# Machine-learning estimates for materials that may not exist (not calculations)

| Compound | Space group | System | Method | Remark | IP [eV] |
|---|---|---|---|---|---|
| Ni3WO6 | P2_1/c, monoclinic | (0 1 0) facet, from the bulk band edges | ML-r²SCAN | - | 6.5 |
| Sn3TiO5 | P21 | (001) surface, from the bulk band edges | ML-HSE | - | 5.1 |
| sodium orthoantimonate (Na3SbO4) | P2/c, monoclinic | (1 0 -1) facet, from the bulk band edges | ML-HSE | - | 6.4 |
| NaZr(PO4)2 | C2/m, monoclinic | (1 0 -1) facet, from the bulk band edges | ML-r²SCAN | - | 8.0 |
| ZnSbP | P4_1, tetragonal | (1 1 0) facet, from the bulk band edges | ML-HSE | - | 4.9 |
| lead selenite (PbSeO3) | P-1, triclinic | (0 1 0) facet, from the bulk band edges | ML-r²SCAN | - | 6.0 |
| BaNi(SeO4)2 | R-3, rhombohedral | (11-20) facet, from the bulk band edges | ML-HSE | - | 9.0 |
| NaCaSb | P4/nmm, tetragonal | (3 0 1) facet, from the bulk band edges | ML-r²SCAN | - | 3.4 |
| LiMo2BiO8 | C2/c, monoclinic | (1 0 -1) facet, from the bulk band edges | ML-HSE | - | 8.2 |
| Sr2Mn2ZnSi2O10 | C2/c, monoclinic | (1 1 1) facet, from the bulk band edges | ML-HSE | - | 6.2 |
| ZnNi4O5 | Immm | (011) surface, from the bulk band edges | ML-HSE | - | 5.6 |
| KMgAs | P4/nmm, tetragonal | (1 1 0) facet, from the bulk band edges | ML-HSE | - | 3.7 |
| YCuO2 | P6_3/mmc, hexagonal | (10-11) facet, from the bulk band edges | ML-r²SCAN | - | 3.4 |
| Ba2Al2Se5 | Aea2, orthorhombic | (0 1 0) facet, from the bulk band edges | ML-r²SCAN | - | 5.4 |
| Ba2MgAsN | P2_1/m, monoclinic | (1 0 -2) facet, from the bulk band edges | ML-HSE | - | 2.7 |
| BaZnAl2S5 | Pna21 | (310) surface, from the bulk band edges | ML-r²SCAN+rVV10 | - | 6.4 |
| Cu3SnP7 | P2_1/m, monoclinic | (0 1 0) facet, from the bulk band edges | ML-r²SCAN | - | 4.9 |
| Cu2O(SeO3)2 | Pba2 | (010) surface, from the bulk band edges | ML-r²SCAN | - | 6.8 |
| C8H12O4S | P2_1, monoclinic | (1 0 0) facet, from the bulk band edges | ML-r²SCAN | - | 5.7 |
| Dy3MoO6 | R-3, rhombohedral | (10-11) facet, from the bulk band edges | ML-HSE | 4f levels left out | 4.4 |
| Ca2BiTaO6 | R3 | (02-21) surface, from the bulk band edges | ML-HSE | - | 5.6 |
| InTaO4 | C2/m | (110) surface, from the bulk band edges | ML-r²SCAN | - | 7.2 |
| Cd3Al2O6 | I4/mmm, tetragonal | (1 0 1) facet, from the bulk band edges | ML-HSE | - | 6.3 |
| Si12Ge7 | P-3m1 | (10-10) surface, from the bulk band edges | ML-r²SCAN | - | 4.7 |